Machine-learning estimates, not calculations

With ML-predicted r2SCAN+rVV10, we obtain for BaCO3 (001) (Pnma)/BaO2 (110) (I4/mmm) a work of separation of 0.5 J/m².
Calculations on V3Sb (111) (Pm-3n)/CaZn2P2 (0001) (P-3m1) with ML-predicted r2SCAN+rVV10 (remark: this method failed a lab check: work of separation) yield a work of separation of 3 J/m².
With ML-predicted r2SCAN+rVV10, we obtain for Pd3Te2 (010) (Cmcm)/Pd7Se2 (001) (P2_1/c) a work of separation of 2.3 J/m².
Calculations on Zr5Si3 (10-10) (P6_3/mcm)/CrB4 (101) (Pnnm) with ML-predicted r2SCAN+rVV10 yield a work of separation of 3.8 J/m².
With ML-predicted r2SCAN+rVV10, we obtain for LaGa2 (0001) (P6/mmm)/CuCl (110) (F-43m) (remark: this method failed a lab check: work of separation) a work of separation of 2.1 J/m².
With ML-predicted r2SCAN+rVV10, we obtain for I41/amd HfSiO4(110) on P3121 Te(10-10) a work of separation of 0.3 J/m².
Calculations on Ta3B2 (100) (P4/mbm)/NiSi2 (110) (Fm-3m) with ML-predicted r2SCAN+rVV10 yield a work of separation of 3.5 J/m².
With ML-predicted r2SCAN+rVV10, we obtain for YH2 (110) (Fm-3m)/RbSmO2 (0001) (R-3m) (remark: this method failed a lab check: work of separation) a work of separation of 0.2 J/m².